At the ML-r²SCAN+rVV10 level, monolayer MoS2 on Mg(0001) shows an unrelaxed interfacial cleavage energy of 0.64 J/m^2. According to ML-r²SCAN+rVV10, single-layer PdSe₂ on an Ag(110) electrode has an unrelaxed interfacial cleavage energy of 1.00 J/m^2. At the ML-r²SCAN+rVV10 level, single-layer α-In₂Se₃ (tetrahedral In down) on a Nb(110) electrode shows an unrelaxed interfacial cleavage energy of 5.50 J/m^2. At the ML-r²SCAN+rVV10 level, monolayer BiOCl on Tl(10-10) shows an unrelaxed interfacial cleavage energy of 0.30 J/m^2. According to ML-r²SCAN+rVV10, single-layer InSe on a Ga(010) electrode has an unrelaxed interfacial cleavage energy of 0.41 J/m^2. According to ML-r²SCAN+rVV10, single-layer ZrS₂ on a 1T-TaS₂ electrode has an unrelaxed interfacial cleavage energy of 0.25 J/m^2. At the ML-r²SCAN+rVV10 level, monolayer PtTe2 on Mo(111) shows an unrelaxed interfacial cleavage energy of 2.62 J/m^2. At the ML-r²SCAN+rVV10 level, single-layer GaSe on a Ga(010) electrode shows an unrelaxed interfacial cleavage energy of 0.27 J/m^2. At the ML-r²SCAN+rVV10 level, single-layer SnSe on a Rh(110) electrode shows an unrelaxed interfacial cleavage energy of 3.89 J/m^2. According to ML-r²SCAN+rVV10, single-layer α-In₂Se₃ (tetrahedral In down) on a Co(0001) electrode has an unrelaxed interfacial cleavage energy of 2.00 J/m^2. According to ML-r²SCAN+rVV10, single-layer WSe₂ on a Pt(111) electrode has an unrelaxed interfacial cleavage energy of 0.94 J/m^2. According to ML-r²SCAN+rVV10, monolayer α-In2Se3 (tetrahedral In down) on Ni(111) has an unrelaxed interfacial cleavage energy of 1.28 J/m^2. According to ML-r²SCAN+rVV10, single-layer PdSe₂ on a ZrSiS electrode has an unrelaxed interfacial cleavage energy of 0.28 J/m^2. According to ML-r²SCAN+rVV10, monolayer BiOBr on Au(100) has an unrelaxed interfacial cleavage energy of 0.41 J/m^2. At the ML-r²SCAN+rVV10 level, single-layer MoTe₂ on a VSe₂ electrode shows an unrelaxed interfacial cleavage energy of 0.34 J/m^2. According to ML-r²SCAN+rVV10, single-layer ZrSe₃ on a Pt(111) electrode has an unrelaxed interfacial cleavage energy of 1.73 J/m^2. At the ML-r²SCAN+rVV10 level, monolayer SnS2 on HfN(100) shows an unrelaxed interfacial cleavage energy of 3.77 J/m^2. At the ML-r²SCAN+rVV10 level, single-layer h-BN on an Ag(110) electrode shows an unrelaxed interfacial cleavage energy of 0.39 J/m^2. According to ML-r²SCAN+rVV10, single-layer antimonene on a Ru(0001) electrode has an unrelaxed interfacial cleavage energy of 1.94 J/m^2. According to ML-r²SCAN+rVV10, single-layer WSi₂N₄ on a HfN(100) electrode has an unrelaxed interfacial cleavage energy of 0.70 J/m^2. At the ML-r²SCAN+rVV10 level, single-layer HfS₂ on an Ag(111) electrode shows an unrelaxed interfacial cleavage energy of 0.74 J/m^2. According to ML-r²SCAN+rVV10, single-layer ZrSe₃ on a TiSe₂ electrode has an unrelaxed interfacial cleavage energy of 0.28 J/m^2. At the ML-r²SCAN+rVV10 level, single-layer GaSe on a ZrSiSe electrode shows an unrelaxed interfacial cleavage energy of 0.26 J/m^2. According to ML-r²SCAN+rVV10, single-layer α-In₂Se₃ (octahedral In down) on a NbSe₂ electrode has an unrelaxed interfacial cleavage energy of 0.24 J/m^2. At the ML-r²SCAN+rVV10 level, monolayer MoSSe (S side down) on Zr(0001) shows an unrelaxed interfacial cleavage energy of 3.19 J/m^2. According to ML-r²SCAN+rVV10, single-layer MoTe₂ on a Pb(100) electrode has an unrelaxed interfacial cleavage energy of 0.38 J/m^2. According to ML-r²SCAN+rVV10, single-layer HfS₂ on a MoSi₂(110) electrode has an unrelaxed interfacial cleavage energy of 0.76 J/m^2. At the ML-r²SCAN+rVV10 level, monolayer WSSe (S side down) on HfSiS shows an unrelaxed interfacial cleavage energy of 0.29 J/m^2. At the ML-r²SCAN+rVV10 level, single-layer GeS on a Ni(110) electrode shows an unrelaxed interfacial cleavage energy of 3.99 J/m^2. According to ML-r²SCAN+rVV10, monolayer ZrSe2 on Rh(110) has an unrelaxed interfacial cleavage energy of 1.81 J/m^2. According to ML-r²SCAN+rVV10, single-layer phosphorene on a Fe(110) electrode has an unrelaxed interfacial cleavage energy of 3.87 J/m^2. According to ML-r²SCAN+rVV10, monolayer Bi2Se3 on HfSiS has an unrelaxed interfacial cleavage energy of 0.30 J/m^2.